Estimates, from a fitted model

ML-estimated direct gap [electronvolts]
SrGePbO4 4.5
trigonal Al2Mg2S5 (space group P-3m1) 4.0
TeB2 2.3
orthorhombic GeS0.35Se0.65 (space group Pnma) 1.3
O3Te4 1.8
Gd1.36Ca1.64Te4 1.3
VCu4Se4 1.2
Ca0.28Fe0.72O 1.9
Rb0.4Cs0.6InI4 2.9
Li11Nb2O14Re 2.8
Tl2S3 1.8
Mo0.91Pr0.09S2 1.3
AgDySe3Sr 2.4
K6CaAl2Fe2As6 1.2
In2Se4Sr 2.7
Cd0.97Cu0.03O 2.1